Predictions of a model fitted to DFT for materials that may not exist (not simulated directly)

ML-r²SCAN+rVV10 with HSE06 band edges run on polar orthorhombic hafnia-type ZrO2 (100)/La (111) interface finished: ΦBn = 0.97 eV
ML-r²SCAN+rVV10 with HSE06 band edges run on MgO (110)/Pd (001) interface finished: ΦBn = 3.63 eV
ML-r²SCAN+rVV10 with HSE06 band edges run on Sr-terminated SrHfO3 (010)/Tl (0001) interface finished: ΦBn = 2.68 eV
ML-r²SCAN+rVV10 with HSE06 band edges run on MgF2 (110)/In (101) interface finished: ΦBn = 2.33 eV
ML-r²SCAN+rVV10 with HSE06 band edges run on Li2CO3 (001)/AgMg (110) interface finished: ΦBn = 2.59 eV
ML-r²SCAN+rVV10 with HSE06 band edges run on SnO2 (110)/Ru (0001) interface finished: ΦBn = 0.03 eV
ML-r²SCAN+rVV10 with HSE06 band edges run on Sn(100) on YAlO3(100) (orthorhombic perovskite structure) finished: ΦBn = 3.18 eV
ML-r²SCAN+rVV10 with HSE06 band edges run on Hf(0001) on Ta3N5(110) (pseudobrookite structure) finished: ΦBn = 0.21 eV
ML-r²SCAN+rVV10 with HSE06 band edges run on NaCl (110)/Ag (001) interface finished: ΦBn = 2.62 eV
ML-r²SCAN+rVV10 with HSE06 band edges run on MgO (110)/Hf (0001) interface finished: ΦBn = 2.21 eV
ML-r²SCAN+rVV10 with HSE06 band edges run on SnO2 (100)/Rh (111) interface finished: ΦBn = 0.20 eV
ML-r²SCAN+rVV10 with HSE06 band edges run on Zr(0001) on MgCO3(10−14) (calcite structure) finished: ΦBn = 2.02 eV
ML-r²SCAN+rVV10 with HSE06 band edges run on MgF2 (101)/Sb (0001) interface finished: ΦBn = 3.37 eV
ML-r²SCAN+rVV10 with HSE06 band edges run on TeO2 (100)/CoAl (110) interface finished: ΦBn = 2.04 eV
ML-r²SCAN+rVV10 with HSE06 band edges run on TiAl(101) on Sc2Si2O7(111) (thortveitite structure) finished: ΦBn = 1.70 eV
ML-r²SCAN+rVV10 with HSE06 band edges run on Au(001) on Sc2O3(110) (bixbyite structure) finished: ΦBn = 3.09 eV
ML-r²SCAN+rVV10 with HSE06 band edges run on BaO (001)/Cu3Au (111) interface finished: ΦBn = 1.80 eV
ML-r²SCAN+rVV10 with HSE06 band edges run on Ta2O5 (111)/Re (0001) interface finished: ΦBn = 1.10 eV
ML-r²SCAN+rVV10 with HSE06 band edges run on CuAlO2 (01−12)/Pt3Sn (111) interface finished: ΦBn = 2.01 eV
ML-r²SCAN+rVV10 with HSE06 band edges run on YAlO3 (100)/Rh (001) interface finished: ΦBn = 3.70 eV
ML-r²SCAN+rVV10 with HSE06 band edges run on Sr-terminated SrHfO3 (010)/Pd (111) interface finished: ΦBn = 3.20 eV
ML-r²SCAN+rVV10 with HSE06 band edges run on Y2SiO5 (−111)/Ni (111) interface finished: ΦBn = 3.06 eV
ML-r²SCAN+rVV10 with HSE06 band edges run on Al(111) on SrO-ended SrTiO3(001) (cubic perovskite structure) finished: ΦBn = 0.09 eV
ML-r²SCAN+rVV10 with HSE06 band edges run on Hf-terminated SrHfO3 (010)/Cd (0001) interface finished: ΦBn = 2.32 eV
ML-r²SCAN+rVV10 with HSE06 band edges run on BiOCl (001)/CoAl (110) interface finished: ΦBn = 0.03 eV
ML-r²SCAN+rVV10 with HSE06 band edges run on Bi2O3 (−101)/Ni (001) interface finished: ΦBn = 1.48 eV
ML-r²SCAN+rVV10 with HSE06 band edges run on SrMoO4 (112)/Os (0001) interface finished: ΦBn = 1.23 eV
ML-r²SCAN+rVV10 with HSE06 band edges run on CaF2 (110)/Cr (110) interface finished: ΦBn = 3.27 eV
ML-r²SCAN+rVV10 with HSE06 band edges run on YTaO4 (−111)/CuPd (110) interface finished: ΦBn = 2.15 eV
ML-r²SCAN+rVV10 with HSE06 band edges run on KCl (001)/RuAl (110) interface finished: ΦBn = 2.58 eV
ML-r²SCAN+rVV10 with HSE06 band edges run on LiAlO2 (100)/Pd (111) interface finished: ΦBn = 2.93 eV
ML-r²SCAN+rVV10 with HSE06 band edges run on MgO (001)/Ni (111) interface finished: ΦBn = 3.54 eV